Rough figures, taken from calculations and perturbed at random.

What does approximate r2SCAN+rVV10 with HSE06 band edges give for the ΔE_c (PtS2 relative to PtSSe) of a vertical PtS2/PtSSe heterostructure of monolayers? 0.0 eV.
The approximate r2SCAN+rVV10 with HSE06 band edges result for the ΔE_c (WSTe relative to GeSe) of a vertical WSTe/GeSe heterostructure of monolayers is -0.04 eV.
The value we adopt for the approximate r2SCAN+rVV10 with HSE06 band edges ΔE_c (HfSSe relative to InSe) of HfSSe on InSe is -0.89 eV.
The approximate r2SCAN+rVV10 with HSE06 band edges value of the ΔE_c (GeH relative to MoSi2N4) for a vertical GeH/MoSi2N4 heterostructure of monolayers is about 0.37 eV.
Approximate r2SCAN+rVV10 with HSE06 band edges puts the ΔE_c (BiOCl relative to WS2) for a vertical BiOCl/WS2 heterostructure of monolayers at about -0.88 eV.
The ΔE_c (HfSSe relative to ZrSSe) for a vertical HfSSe/ZrSSe heterostructure of monolayers, according to approximate r2SCAN+rVV10 with HSE06 band edges, is -0.09 eV.
The ΔE_c (WTeSe relative to WS2) obtained with approximate r2SCAN+rVV10 with HSE06 band edges for WTeSe on WS2 is about 0.14 eV.
For a vertical BiITe/WS2 heterostructure of monolayers, the ΔE_c (BiITe relative to WS2) expected from approximate r2SCAN+rVV10 with HSE06 band edges is -0.97 eV.
For a system consisting of a vertical HfSe3/CdI2 heterostructure of monolayers, the approximate r2SCAN+rVV10 with HSE06 band edges ΔE_c (HfSe3 relative to CdI2) is about -1.2 eV.
Method: approximate r2SCAN+rVV10 with HSE06 band edges; property: ΔE_c (ZnPS3 relative to phosphorene); structure: a vertical ZnPS3/phosphorene heterostructure of monolayers; value: about 0.74 eV.
